Estimates, from a fitted model

Columns: ML-estimated bulk modulus [GPa]; ML-estimated thermal conductivity [W/(m K)]; ML-estimated formation enthalpy [eV/atom]; ML-estimated Youngs modulus [GPa]
K2Hf is 8.9 22.6 0.21 9.7
IrAg2O3 is 133 3.41 -0.53 73
TiH is 119 31.4 -0.39 168
Cd0.93Cu0.07S is 60 3.80 -0.71 50.1
DyAuO3 is 142 4.21 -2.09 156
Pt2GaB is 212 17.3 -0.38 163
CaO6 is 24.5 1.99 -0.84 34.0
Ge(Mo3S4)2 is 85 2.48 -0.71 88
WZr3 is 114 12.0 -0.01 84
Ag17Sb54 is 49.4 10.9 0.02 51
Br13O2 is 8.2 0.80 -0.14 11.4
Al0.94S0.75Se0.25 is 42.0 4.70 -1.12 61
Sc3Ni3.84Co0.16Ge4 (Immm) is 135 9.7 -0.76 185
Sc10Sb8Te2AuSe is 64 1.85 -1.15 94
La2Co12As7 (P6_3/m) is 143 2.15 -0.49 178
TeSe2 is 19.2 1.59 -0.03 36.8
STe10P6 is 21.3 1.13 0.01 26.8
HfVP3 is 145 6.0 -0.92 219
LaFeSi2 is 106 3.58 -0.63 165
BaSi9O2 is 75 4.08 -0.70 117
Y0.98La0.02H2 is 82 38.5 -0.77 137
Zn0.92Mn0.08O is 142 12.3 -1.81 115
LuBiAu2 is 94 25.6 -0.61 66
Si0.97Ge0.03O2 (P4_12_12) is 16.7 4.96 -3.13 68